Task: estimate the ML-DFT-HSE06 result for iron on the zinc site in Bi6ZnO15P2 [C2] (remark: further charges may be stable).
Answer: donor level (1+/0) above Ev 2.54 eV

Task: estimate the ML-r²SCAN with hybrid band edges result for the a-Ti0.9Ba0.1O1.9/In2AsP insulator-semiconductor interface (remark: a learned potential made the glass; this method failed a lab check).
Answer: electron barrier height 1.77 eV